Neural-network predictions:

With ML-r²SCAN, we obtain for Bi2ZnO6 in P42/mnm an effective mass of electrons of 0.17 m_0.